Surrogate-model predictions (not first-principles results).

Task: estimate the ML-HSE06 result for Cr₄GeBiO₁₃ [P2₁, monoclinic] (remark: without LO-TO splitting).
Answer: top optical phonon 898 cm⁻¹

Task: estimate the ML-r2SCAN+U result for Ti₃V₄Co₆GeO₂₃ [P2₁/m, monoclinic] (remark: without LO-TO splitting).
Answer: top optical phonon 894 cm⁻¹

Q: What does ML-HSEsol give for Fr₂Rb₃C₅ [P6, hexagonal] (remark: without LO-TO splitting)?
A: The top optical phonon is 1920 cm⁻¹.

Task: estimate the ML-r2SCAN+rVV10 result for Rb₂ZnSiSb₂Se₇ [P2₁/c, monoclinic] (remark: without LO-TO splitting).
Answer: top optical phonon 421 cm⁻¹

Task: estimate the ML-r²SCAN result for Ca₃(PO₄)₂ [R-3m, rhombohedral] (remark: without LO-TO splitting).
Answer: top optical phonon 1080 cm⁻¹

Task: estimate the ML-r2SCAN+U result for Cu₂Fe₂Ge₄O₁₃ [P2₁/m, monoclinic] (remark: without LO-TO splitting).
Answer: top optical phonon 918 cm⁻¹

Task: estimate the ML-r²SCAN result for NaTi₂(PO₄)₃ [R-3c, rhombohedral] (remark: without LO-TO splitting).
Answer: top optical phonon 1219 cm⁻¹

Q: What does ML-PBEsol give for Sc2ZrO5 [Cc] (remark: without LO-TO splitting)?
A: The top optical phonon is 707 cm⁻¹.

Task: estimate the ML-r2SCAN+U+rVV10 result for CdInCuSnF₉ [P-1, triclinic] (remark: without LO-TO splitting).
Answer: top optical phonon 540 cm⁻¹

Q: What does ML-r²SCAN give for SrSc2SiO6 [P-1] (remark: without LO-TO splitting)?
A: The top optical phonon is 961 cm⁻¹.

Q: What does ML-r2SCAN+rVV10 give for Al2Zn5Ga3Sn5As15 [P2221] (remark: without LO-TO splitting)?
A: The top optical phonon is 356 cm⁻¹.

Q: What does ML-r2SCAN+rVV10 give for C₁₅H₁₂N₂O₂ [Cc, monoclinic] (remark: without LO-TO splitting)?
A: The top optical phonon is 3201 cm⁻¹.

Q: What does ML-r²SCAN give for NaLaS₂ [P2₁/c, monoclinic] (remark: without LO-TO splitting)?
A: The top optical phonon is 278 cm⁻¹.

Q: What does ML-r2SCAN0 give for Ba₅Si₈O₂₁ [C2/c, monoclinic] (remark: without LO-TO splitting)?
A: The top optical phonon is 1196 cm⁻¹.

Task: estimate the ML-r2SCANh result for YBiThTe2 [R3] (remark: without LO-TO splitting).
Answer: top optical phonon 156 cm⁻¹

Task: estimate the ML-r²SCAN result for Gd4Co4O11 [Pm] (remark: without LO-TO splitting).
Answer: top optical phonon 629 cm⁻¹